A fitted model's guesses for possibly hypothetical materials (not simulated directly)

We ran ML-r²SCAN+rVV10 on amorphous bismuth tellurium oxide (Te/(Bi+Te) = 0.44) (remark: a learned potential made the glass) and found that its energy of formation ΔEf is -1.2 eV per atom.